# A fitted model's guesses (not first-principles results)

## MgB2C2 (Pmmn), (010) slab
ML-RPBE results
DFT (RPBE) adsorption energy for N*: 0.93 eV

## Zr2IrP (Cmcm), (111) slab
an ML model of the study of adsorption in HSE06+D4 (starting from r²SCAN's structures) results
CO adsorption energy (HSE06+D4): -2.46 eV

## ZrCu3Si2Sn3 (Pnma), (210) slab
ML-RPBE results
DFT (RPBE) adsorption energy for Cl*: -1.29 eV

## Sr3W2O7 (I4/mmm), (110) slab
ML-RPBE results
DFT (RPBE) adsorption energy for H*: -0.69 eV

## La3Ni4Sb4 (Amm2), (010) slab
ML-RPBE results
DFT-RPBE OH adsorption energy: -1.48 eV

## Ni4Sc5 (I4/mmm), (301) surface
ML-r2SCAN meta-GGA results
ΔE_OH* (r2SCAN): -2.62 eV

## Ac3Cr5Sn5 (C2/m), (100) surface
an ML model of the study of adsorption in HSE06+D4 (starting from r²SCAN's structures) results
adsorption energy of hydrogen from HSE06 with the D4 dispersion correction: -0.65 eV

## CsHf2N3 (P63/mmc), (10-12) surface
an ML model of the study of adsorption in HSE06+D4 (starting from r²SCAN's structures) results
NH3 adsorption energy (HSE06+D4): -1.20 eV

## Na8CaPd (Cmcm), (101) slab
an ML model of the study of adsorption in HSE06 (starting from r²SCAN's structures) results
E_ads(S) from HSE06: -2.18 eV

## Eu3KO4 (Pm-3m), (111) surface
ML-RPBE results
DFT (RPBE) adsorption energy for N*: 1.23 eV

## Tb3Pd7P4 (C2/m), (20-1) surface
an ML model of the study of adsorption in HSE06 (starting from r²SCAN's structures) results
OH adsorption energy (HSE06): -1.22 eV

## U2Ta6Ru21W9 (P-1), (001) slab
ML-RPBE results
DFT (RPBE) adsorption energy for H*: -0.60 eV

## AlFeB (Pnma), (210) slab
ML-RPBE results
DFT (RPBE) adsorption energy for O*: -1.18 eV

## NbSi2 (P6_422), (11-21) slab
ML-RPBE results
DFT-RPBE CO adsorption energy: -1.35 eV

## Ti4Nb5 (I4/mmm), (103) surface
ML-RPBE results
DFT-RPBE OH adsorption energy: -1.98 eV

## PdAgAu (Pmn21), (230) surface
ML-RPBE results
DFT (RPBE) adsorption energy for H*: -0.13 eV